compound; symmetry; case; functional; result
tetragonal La5Mg4Zn; P4/mmm; -; ML-DFT-r2SCAN; cohesive energy per atom 2.95 eV per atom
orthorhombic YbAuN4; Pbam; -; ML-DFT-r2SCAN; imaginary dielectric function ε2 (interband only) at 1.25 eV 9.2
Pt2AsP3; P21; -; ML-DFT-r2SCAN; magnetization M 0.000 μ_B/atom
rhombohedral Na16Nb2ON8; R-3; at a temperature of 300 K; ML-DFT-r2SCAN; median MFP of heat-carrying phonons 28.7 nm
Sr2AgBiO4; P4/mmm; -; ML-DFT-r2SCAN; cohesive energy per atom 4.37 eV per atom
LaPt4In6; I-42m; -; ML-DFT-r2SCAN; cell volume per atom 22.3 Å³/atom
monoclinic RaSc2O4; C2/c; -; ML-DFT-r2SCAN; maximum IR mode intensity 1435 km/mol
Al3CrMo9Se10; R3; -; ML-r2SCAN+rVV10; C12 32 GPa